Rough figures, taken from calculations and perturbed at random.

Approximate HSE06 + spin-orbit coupling puts the VBO (first layer relative to the second layer) for the junction between InAs1−xPx (x = 0.5625) and In0.625Al0.375As0.625P0.375 on InP(001) at about 0.2 eV.
In the approximate HSE06 + spin-orbit coupling description of MgSe0.75Te0.25/Hg0.625Cd0.375S on GaSb(001), the VBO (first layer relative to the second layer) is about -0.1 eV.
If approximate HSE06 + spin-orbit coupling is used for the junction between MgSe and MgS1−xTex (x = 0.375) on InP(110), the resulting VBO (first layer relative to the second layer) is about -0.92 eV.
For Al0.875Ga0.125As0.625P0.375/AlAs on GaAs(001), we find the approximate HSE06 + spin-orbit coupling VBO (first layer relative to the second layer) to be -0.36 eV.
The VBO (first layer relative to the second layer) that approximate dielectric-dependent hybrid + spin-orbit coupling assigns to KTa0.25Nb0.75O3/LaAl0.25Sc0.75O3 on SrTiO3(001) is about -0.41 eV.
For the junction between β-Ga2O3 and β-(AlxGa1−x)2O3 (x = 0.625) on β-Al0.25Ga1.75O3(010) (remark: this method failed a lab check: barrier for holes), approximate dielectric-dependent hybrid + spin-orbit coupling gives the VBO (first layer relative to the second layer) as about -0.06 eV.
The VBO (first layer relative to the second layer) that approximate HSE06 + spin-orbit coupling assigns to the junction between AlxGa1−xAs (x = 0.375) and Hg0.25Zn0.625Mg0.125S0.5Se0.5 on GaAs(110) is about 0.8 eV.
Approximate dielectric-dependent hybrid + spin-orbit coupling | the junction between LaAlxSc1−xO3 (x = 0.5) and KNbO3 on NaTa0.75Nb0.25O3(001) | VBO (first layer relative to the second layer) | about 0.07 eV
With approximate HSE06 + spin-orbit coupling, the VBO (first layer relative to the second layer) for the junction between Si1−xGex (x = 0.375) and Si1−xGex (x = 0.5) on Si0.5Ge0.5(001) is about 0.01 eV.
In the approximate HSE06 + spin-orbit coupling description of the junction between GaP and Al0.125Ga0.875As0.5P0.5 on GaP(001), the VBO (first layer relative to the second layer) is -0.2 eV.
